# A fitted model's guesses for possibly hypothetical materials

| crystal | symmetry | case | functional | remark | result |
|---|---|---|---|---|---|
| PtPdIr$_2$Zn$_2$Hf$_2$ | #146 | - | ML-r2SCAN | - | bulk modulus 201 GPa |
| InMgPS | #160 | temperature: 300 | ML-r2SCAN+rVV10 | - | mean lattice thermal conductivity with one isotope of each element at 300 K by the Boltzmann equation in r2SCAN 21.8 W/(m K) |
| Y$_3$LaSi$_2$N$_2$ | #2 | - | ML-r2SCAN | - | bulk modulus 96 GPa |
| TaKSb$_2$O$_6$ | #7 | $\mathrm{Sn_{Sb}}$ | an ML model of the study of a defect (r2SCAN, against HSE06's band edges, with one trapped carrier's self-interaction removed) | further charges may be stable | defect's formation energy in mid-gap, under the growth that favours it 1.10 eV |
| Ta$_2$AgS$_4$ | #194 | - | ML-r2SCAN+rVV10 | - | plasma frequency 2.62 eV |
| amorphous Ti$_{0.85}$Hf$_{0.15}$ | - | - | ML-r2SCAN | a learned potential made the glass | formation energy 0.12 eV/atom |
| Cs2CrP3O10 | P21/c | (10-2) surface | ML-r2SCAN+U+rVV10 | - | surface energy 0.50 J/m² |
| Hg2SnSe4 | Pm | (012) surface | ML-r2SCAN+rVV10 | - | ionization energy 5.74 eV |
| CsCl-type SmRh(110) grown on 1T-PdTe$_2$(0001) | - | - | ML-r2SCAN+rVV10 | this method failed a lab check | work of separation 2.01 J/m² |
| GaMg$_4$Sr$_5$ | #123 | - | ML-r2SCAN | - | predicted band gap 0.00 eV |
| TlRh$_2$Zr$_2$Li$_2$Sb | #115 | (1 0 0) surface plane | ML-r2SCAN | - | ionization energy 3.46 eV |
| R-3m RbLaO2(0001) on P63/mmc GaSe(0001) | - | - | ML-r2SCAN+rVV10 | this method failed a lab check | work of separation 0.20 J/m² |
| MnBe$_6$C$_2$N$_2$ | No. 166 | - | ML-r2SCANh | - | static dielectric constant 14.7 |
| R-3m Ba2NF(0001) on P2/c ScTaO4(010) | - | - | ML-r2SCAN+rVV10 with HSE06 band edges | - | valence offset (film less substrate) 4.15 eV |
| Hf$_7$Ce$_7$Sr$_4$O$_{32}$ | #148 | (11$\bar{2}$3) surface plane | ML-RPBE | - | adsorption energy of S by RPBE 0.43 eV |
| amorphous Al0.8Nd0.2O0.91N0.39 on monolayer WS2 | - | - | ML-r2SCAN with hybrid band edges | a learned potential made the glass; this method failed a lab check; 4f levels left out | electron barrier 2.15 eV |
| β-(Al$_{0.75}$Ga$_{0.25}$)$_2$O$_3$/β-AlIn$_{0.5}$Ga$_{0.5}$O$_3$, pseudomorphic on β-Al$_{0.25}$In$_{0.25}$Ga$_{1.5}$O$_3$(010) | - | - | an ML model of a dielectric-dependent hybrid + SOC | this method failed a lab check | electron barrier from the first layer into the second -1.35 eV |
| RhSbTe | #4 | - | ML-r2SCAN+rVV10 | - | shear modulus 71 GPa |
| amorphous Zr51Ta34Lu15 oxide | - | - | ML-r2SCAN+rVV10 | a learned potential made the glass | density 6.99 g/cm³ |
| ZnMgS (Zn content 75%)/GaAsSb (Sb content 6.25%), pseudomorphic on InP(001) | - | - | ML-HSE06 + SOC | this method failed a lab check | electron barrier from the first layer into the second -0.49 eV |
| LiInTe2 | I-42d | (112) surface, from the bulk band edges | ML-r2SCAN+rVV10 | - | ionization energy 5.80 eV |
| amorphous Ge$_{0.47}$Mg$_{0.3}$Sr$_{0.23}$O$_{1.47}$ | - | - | ML-r2SCAN | a learned potential made the glass | predicted gap with tail states 3.67 eV |
| ordered K$_{2.75}$Na$_{0.25}$MnO$_4$ | #121 | - | ML-HSE06 | - | electronic permittivity 2.73 |
| amorphous silicon hafnium oxynitride (Hf/(Si+Hf) = 0.13, N/(N+O) = 0.53) | - | - | ML-r2SCAN with HSE06's shift | a learned potential made the glass; this method failed a lab check | predicted Tauc gap 4.17 eV |